Predictions of a model fitted to DFT for known or invented materials:

SrCaCrH7 (Pnma)
functional: ML-r²SCAN+U
predicted derivative of the smallest direct gap with respect to ln V: 0.2 eV

Y2Cu2Sn2PdPt7 (C2)
functional: ML-r²SCAN
ε_2^inter(0.5 eV): 69

NaSr2IO6 (Fm-3m)
functional: ML-r²SCAN + SOC
E_g (r2SCAN+SOC): 3.4 eV

Mg2AlHg2B2O6F5 (P-6)
functional: ML-GW (G₀W₀@r²SCAN)
predicted lowest direct bandgap: 5.4 eV

Sn4RhIn4 (C2/c)
functional: ML-r²SCAN
second-order elastic constant C66: 16 GPa

AlSb5Te6 (C2/m)
functional: ML-r²SCAN+rVV10
real part of the dielectric constant at a wavelength of 633 nm: -18

C18H10N2S2 (Pmn21)
functional: ML-r²SCAN+rVV10
m_dh*: 6 m_0

Sc2PTe (R-3m)
functional: ML-r²SCAN
ρλ product along the best axis: 14 ×10⁻¹⁶ Ω m²

Mg2Ga5 (C2/m)
functional: ML-r²SCAN
ε_2^inter(0.5 eV): 166

HfPtPd6 (C2/m)
functional: ML-r²SCAN
lowest plasma frequency ω_p: 3.4 eV

CrPd5Ga4 (P2/m)
functional: ML-r²SCAN
Pugh's ratio B/G: 3.9

SrLuBi (Cm)
functional: ML-r²SCAN+rVV10
hyperbolic bandwidth: 0.04 eV